Within ML-r²SCAN+rVV10, Ag3 Au1 Ba1 (No. 31) is found to have a plasmonic quality factor −ε1/ε2 at 633 nm of 0.5.
LiMg2Zr2Al2Pd3 (P3m1) was studied in ML-DFT (r2SCAN), where its plasmonic quality factor −ε1/ε2 at 633 nm equals 0.0.
Rh4 Si4 Sr3 (No. 71) was studied in ML-DFT (r2SCAN), where its plasmonic quality factor −ε1/ε2 at 633 nm equals 0.3.
Within ML-DFT (r2SCAN), Au2 La2 Mg2 Sr1 (No. 166) is found to have a plasmonic quality factor −ε1/ε2 at 633 nm of 0.6.
Ac2 C3 (No. 220) was studied in ML-DFT (r2SCAN), where its plasmonic quality factor −ε1/ε2 at 633 nm equals 0.4.
Within ML-DFT (r2SCAN), Ca6 Pt1 Rh2 (No. 71) is found to have a plasmonic quality factor −ε1/ε2 at 633 nm of 0.2.
Cu6 La1 Pt6 (No. 71) was studied in ML-DFT (r2SCAN), where its plasmonic quality factor −ε1/ε2 at 633 nm equals 0.2.
Ti3BeN (Cmcm) was studied in ML-DFT (r2SCAN), where its plasmonic quality factor −ε1/ε2 at 633 nm equals 0.0.
Within ML-DFT (r2SCAN), Al1 B1 Zn1 (No. 164) is found to have a plasmonic quality factor −ε1/ε2 at 633 nm of 1.0.
Within ML-DFT (r2SCAN), Al1 Ca1 Ni1 (No. 57) is found to have a plasmonic quality factor −ε1/ε2 at 633 nm of 0.3.
Within ML-DFT (r2SCAN), Ag12 Ba3 Ga32 Sr9 (No. 8) is found to have a plasmonic quality factor −ε1/ε2 at 633 nm of 0.2.
Au2 Sr1 (No. 194) was studied in ML-DFT (r2SCAN), where its plasmonic quality factor −ε1/ε2 at 633 nm equals 0.1.